Estimates for ideal, clean interfaces

At the ML-predicted r2SCAN+rVV10 level, NbC(100)/MnF2(100) (remark: this method failed a lab check: work of separation) shows a work of separation (WoS) of 1.11 J/m2. At the ML-predicted r2SCAN+rVV10 level, Nb(110)/TeO3(0001) (remark: this method failed a lab check: work of separation) shows a work of separation (WoS) of 6.75 J/m2. According to ML-predicted r2SCAN+rVV10, Ca3WO6(010)/YScO3(100) has a work of separation (WoS) of 2.92 J/m2. According to ML-predicted r2SCAN+rVV10, YRh2(100)/SbI3(10-11) (remark: this method failed a lab check: work of separation) has a work of separation (WoS) of 2.18 J/m2. According to ML-predicted r2SCAN+rVV10, CuS(0001)/Ni3Sn4(100) has a work of separation (WoS) of 1.95 J/m2. According to ML-predicted r2SCAN+rVV10, Cmcm YGe3(010) on P4/mmm MnPt(001) has a work of separation (WoS) of 3.9 J/m2. At the ML-predicted r2SCAN+rVV10 level, HfRu(100)/Cu2CdGeTe4(001) (remark: this method failed a lab check: work of separation) shows a work of separation (WoS) of 2.82 J/m2. According to ML-predicted r2SCAN+rVV10, NdOCl(001)/SmSI(0001) has a work of separation (WoS) of 0.21 J/m2. At the ML-predicted r2SCAN+rVV10 level, HgIn(10-14)/Al(110) shows a work of separation (WoS) of 1.32 J/m2. At the ML-predicted r2SCAN+rVV10 level, P42/mnm SnO2(100) on Pnnm PtO2(110) shows a work of separation (WoS) of 0.96 J/m2. At the ML-predicted r2SCAN+rVV10 level, Cmcm ZrGe2(010) on Pm-3m AuZn(110) shows a work of separation (WoS) of 2.2 J/m2. According to ML-predicted r2SCAN+rVV10, Ir(111)/ZrB2(10-11) has a work of separation (WoS) of 4.85 J/m2. According to ML-predicted r2SCAN+rVV10, TiN(100)/Pd3Te2(110) has a work of separation (WoS) of 1.28 J/m2. At the ML-predicted r2SCAN+rVV10 level, P63/mmc Ti(10-10) on P63/mmc Be(10-11) shows a work of separation (WoS) of 3.79 J/m2. According to ML-predicted r2SCAN+rVV10, ZrS(001)/Mo2C(111) has a work of separation (WoS) of 2.08 J/m2. According to ML-predicted r2SCAN+rVV10, WN(10-10)/Co2B(110) has a work of separation (WoS) of 3.66 J/m2.